Machine-learning estimates, not calculations

At the surrogate r²SCAN+rVV10 level, a Pm3̄m TiIr₃(110)/Fm3̄m Co₂FeAl(110) junction shows a work of separation W_sep of 5.05 J/m2. According to surrogate r²SCAN+rVV10, a Pm3̄m HoHg(110)/Fm3̄m RbBr(100) junction (remark: this method failed a lab check: work of separation) has a work of separation W_sep of 0.44 J/m2. According to surrogate r²SCAN+rVV10, a Fm3̄m Al(111)/R3̄m BaGeF₆(112̄0) junction (remark: this method failed a lab check: work of separation) has a work of separation W_sep of 0.31 J/m2. At the surrogate r²SCAN+rVV10 level, a P6̄m2 MoP(101̄0)/P4/nmm NdOBr(001) junction (remark: this method failed a lab check: work of separation) shows a work of separation W_sep of 0.27 J/m2. At the surrogate r²SCAN+rVV10 level, a Pm3̄m Cu₃Au(110)/P2/c ScTaO₄(110) junction (remark: this method failed a lab check: work of separation) shows a work of separation W_sep of 1.14 J/m2. At the surrogate r²SCAN+rVV10 level, a Fm3̄m Fe₃Al(111)/P6₃/mmc MnTe(0001) junction (remark: this method failed a lab check: work of separation) shows a work of separation W_sep of 1.63 J/m2. According to surrogate r²SCAN+rVV10, a P3̄1c Ti₃O(0001)/C2/m TaAs₂(101̄) junction has a work of separation W_sep of 3.3 J/m2. According to surrogate r²SCAN+rVV10, an I4/mmm BaO₂(001)/P4̄m2 InGaSb₂(001) [zincblende (100)] junction has a work of separation W_sep of 0.55 J/m2. According to surrogate r²SCAN+rVV10, a P3̄1m Ta₂N(101̄0)/R3̄ ZnPdF₆(011̄2) junction (remark: this method failed a lab check: work of separation) has a work of separation W_sep of 5.72 J/m2. At the surrogate r²SCAN+rVV10 level, Pm-3m SmRh(110) on Fm-3m Al(111) shows a work of separation W_sep of 2.8 J/m2. At the surrogate r²SCAN+rVV10 level, F-43m ZrCoBi(100) on Pnnm RuAs2(101) shows a work of separation W_sep of 2.8 J/m2. According to surrogate r²SCAN+rVV10, a P4₂/mnm MoO₂(100)/I4/mmm VNi₃(112) junction has a work of separation W_sep of 2.52 J/m2. At the surrogate r²SCAN+rVV10 level, Au(001) on ZrC(110) (rock salt structure) (remark: this method has passed no lab check, and failed one on pairs that react) shows a work of separation W_sep of 3.03 J/m2. At the surrogate r²SCAN+rVV10 level, a Cmme Pb₂OClF(001)/P2₁/c TlAsS₂(001) junction shows a work of separation W_sep of 0.28 J/m2. According to surrogate r²SCAN+rVV10, Pm-3m HoTl(100) on I-4 ZnIn2Se4(001) (remark: this method failed a lab check: work of separation) has a work of separation W_sep of 2.57 J/m2. At the surrogate r²SCAN+rVV10 level, an Im3̄m Cs(100)/F4̄3m InP(100) junction (remark: this method failed a lab check: work of separation) shows a work of separation W_sep of 0.91 J/m2. According to surrogate r²SCAN+rVV10, a Fm3̄m Co(110)/P6₃/mmc NiAs(101̄0) junction has a work of separation W_sep of 3.08 J/m2. At the surrogate r²SCAN+rVV10 level, a P4/mmm MnIr(110)/F4̄3m BAs(110) junction (remark: this method failed a lab check: work of separation) shows a work of separation W_sep of 2.9 J/m2. At the surrogate r²SCAN+rVV10 level, a Fm3̄m La(100)/P6₃/mmc ZrNi₃(101̄0) junction shows a work of separation W_sep of 3.3 J/m2. At the surrogate r²SCAN+rVV10 level, Sr(111) on NiSi(011) (MnP structure) (remark: this method has passed no lab check, and failed one on pairs that react) shows a work of separation W_sep of 2.23 J/m2. At the surrogate r²SCAN+rVV10 level, a P3̄m1 HfSe₂(0001)/P4₂/mnm SnO₂(101) junction shows a work of separation W_sep of 0.31 J/m2. According to surrogate r²SCAN+rVV10, a Pm3̄m YPt₃(100)/Fm3̄m CoSi₂(110) junction has a work of separation W_sep of 4.2 J/m2. According to surrogate r²SCAN+rVV10, an I4̄2m V₃S(110)/Pm3̄m ZrRu(110) junction has a work of separation W_sep of 3.49 J/m2. At the surrogate r²SCAN+rVV10 level, a Pm3̄m VIr₃(100)/Pbam Y₄C₅(100) junction shows a work of separation W_sep of 2.93 J/m2.